Surrogate-model predictions

With surrogate r²SCAN+rVV10, we obtain for a film of Pnma HfSi(001) on Cmc2₁ Rb₂Se₃(110) (remark: this method failed a lab check: work of separation) a separation work of 1.3 J/m2. With surrogate r²SCAN+rVV10, we obtain for Pm-3m NdZn(100) on I-42m Cu2CdSnS4(001) (remark: this method failed a lab check: work of separation) a separation work of 2.7 J/m2. Calculations on a film of Pm3̄m PdCu₃(110) on P4/mbm Hf₃Si₂(100) with surrogate r²SCAN+rVV10 yield a separation work of 4 J/m2. With surrogate r²SCAN+rVV10, we obtain for a film of Pm3̄m AuZn(110) on I4/mmm BaO₂(110) (remark: this method failed a lab check: work of separation) a separation work of 0.9 J/m2. Calculations on a film of P4̄2₁m BaS₃(100) on R3m InSe(0001) with surrogate r²SCAN+rVV10 yield a separation work of 0.3 J/m2. Calculations on Os(0001) on TiAl-ended Ti3AlC(001) (antiperovskite structure) with surrogate r²SCAN+rVV10 (remark: this method has passed no lab check, and failed one on pairs that react) yield an ideal work of separation (W_sep) of 4.5 J/m2. Calculations on Im-3m W(110) on Pm-3m NiAl(110) with surrogate r²SCAN+rVV10 yield a separation work of 4.6 J/m2. Calculations on a film of Fm3̄m VN(100) on Pnnm NiSb₂(101) with surrogate r²SCAN+rVV10 yield a separation work of 1.2 J/m2. With surrogate r²SCAN+rVV10, we obtain for a film of Pm3̄m Ni₃Si(111) on Pa3̄ PdAs₂(111) a separation work of 2.8 J/m2. With surrogate r²SCAN+rVV10, we obtain for a film of P6/mmm BaAg₅(112̄1) on Im3̄m Nb(110) a separation work of 2.3 J/m2. With surrogate r²SCAN+rVV10, we obtain for a film of Fm3̄m Cu(111) on P6/mmm YGa₂(101̄1) a separation work of 2.6 J/m2. Calculations on a film of Im3̄m Cs(111) on P6₃/mmc Zr₂InN(0001) with surrogate r²SCAN+rVV10 yield a separation work of 0.8 J/m2. Calculations on F-43m InP(110) on Fd-3m Ge(110) with surrogate r²SCAN+rVV10 yield a separation work of 2.1 J/m2. With surrogate r²SCAN+rVV10, we obtain for the Pb(111)–W-ended WC(0001) interface (remark: this method has passed no lab check, and failed one on pairs that react) an ideal work of separation (W_sep) of 2.6 J/m2. With surrogate r²SCAN+rVV10, we obtain for the Al(111)–rutile-type SiO₂(100) interface (remark: this method failed a lab check: a work of adhesion's change between two substrates) an ideal work of separation (W_sep) of 0.3 J/m2. With surrogate r²SCAN+rVV10, we obtain for a film of P6̄m2 ZrTe(101̄0) on Pm3̄m RbGeI₃(110) (remark: this method failed a lab check: work of separation) a separation work of 0.2 J/m2. Calculations on a film of Pnma HfSi(110) on P2₁/c La₂Si₂O₇(011) with surrogate r²SCAN+rVV10 (remark: this method failed a lab check: work of separation) yield a separation work of 1.2 J/m2. Calculations on the Ca(001)–NaTaO₃(120) interface with surrogate r²SCAN+rVV10 (remark: this method failed a lab check: a work of adhesion's change between two substrates) yield an ideal work of separation (W_sep) of 1.3 J/m2. With surrogate r²SCAN+rVV10, we obtain for Pbcn W2C(010) on Pm-3m HoTl(110) a separation work of 3.6 J/m2. Calculations on P63/mmc Ru(10-11) on P-3m1 NiTe2(0001) with surrogate r²SCAN+rVV10 yield a separation work of 2.5 J/m2. Calculations on a film of P1̄ Bi₄O₇(010) on Pm3̄m KMgF₃(100) with surrogate r²SCAN+rVV10 yield a separation work of 0.3 J/m2. With surrogate r²SCAN+rVV10, we obtain for the Ta(110)–TaSi₂(0001) interface (remark: this method has passed no lab check, and failed one on pairs that react) an ideal work of separation (W_sep) of 5.3 J/m2. Calculations on a film of P3̄1c Ti₃O(0001) on R3̄c NaNO₃(0001) with surrogate r²SCAN+rVV10 (remark: this method failed a lab check: work of separation) yield a separation work of 5.5 J/m2. With surrogate r²SCAN+rVV10, we obtain for a film of Fm3̄m Au(100) on Pm3̄m MgAu(100) a separation work of 2.8 J/m2. With surrogate r²SCAN+rVV10, we obtain for a film of Fm3̄m Ir₂P(110) on I4̄2m Cu₂HgGeS₄(103) (remark: this method failed a lab check: work of separation) a separation work of 1.6 J/m2. With surrogate r²SCAN+rVV10, we obtain for a film of P6₃/mmc NiSb(0001) on Fm3̄m ErAs(100) a separation work of 2 J/m2. Calculations on P-3m1 PtSe2(0001) on P3121 AlPO4(0001) with surrogate r²SCAN+rVV10 (remark: this method failed a lab check: work of separation) yield a separation work of 0.3 J/m2. With surrogate r²SCAN+rVV10, we obtain for a film of Pm3̄m CoAl(100) on Fm3̄m LaH₂(111) a separation work of 3.3 J/m2. Calculations on a film of Cmcm CrB(010) on I4₁/amd Mg₂NF(001) with surrogate r²SCAN+rVV10 (remark: this method failed a lab check: work of separation) yield a separation work of 3 J/m2. Calculations on a film of P4mm PbTiO₃(100) on P3̄m1 BaMg₂Bi₂(0001) with surrogate r²SCAN+rVV10 yield a separation work of 1.3 J/m2. Calculations on a film of P3̄m1 PtSe₂(0001) on F4̄3m ThNiSn(110) with surrogate r²SCAN+rVV10 (remark: this method failed a lab check: work of separation) yield a separation work of 1.5 J/m2. Calculations on Pnma Pt2Ge3(001) on Pm-3m LaMg(110) with surrogate r²SCAN+rVV10 yield a separation work of 2.7 J/m2.